Calculated results with some random noise added

approximate HSE06 gives a nearest-neighbor pair of Zn substituting for Si and a B atom occupying a Si site in silicon an association energy for B_Si(-1) + Zn_Si(-1) → B_Si–Zn_Si(-2) of -0.61 eV. approximate HSE06 predicts that an interstitial H atom adjacent to Sn substituting for Hf in monoclinic HfO2 (P21/c) has a binding energy (positive if they attract) (Sn_Hf(0) + H_i(-1) → Sn_Hf–H_i(-1)) of -0.19 eV. approximate HSE06 gives substitutional Al on the Zr site in the first coordination shell of Y on the Zr sublattice in monoclinic ZrO2 a binding energy of the complex formed via Al_Zr(-1) + Y_Zr(-1) → Al_Zr–Y_Zr(-2) of 0.46 eV. approximate HSE06 gives F on O's site next to a vacancy of O in theta-Al2O3 a binding energy (positive if they attract) (F_O(+1) + v_O(0) → F_O–v_O(+1)) of 0.35 eV.